# Approximate values from a learned model for real and hypothetical materials (not calculations)

According to ML-RPBE, the (10-10) face of RuZn3 (P63/mmc, hexagonal) has an adsorption energy of atomic hydrogen at the GGA-RPBE level of -0.2 eV.
At the ML-DFT (r2SCAN) level, an AlSn gate on a-HfSiO4 (remark: a learned potential made the glass; this method failed a lab check) shows a WF_eff of 4.1 eV.
At the ML-r2SCAN+rVV10 level, FMnS3V (P3m1, trigonal) shows a ΔHf of -1.4 eV/atom.
At the ML-r2SCAN+rVV10 level, monolayer HfSe2 on Pd(100) shows an unrelaxed work of adhesion of 1.4 J/m^2.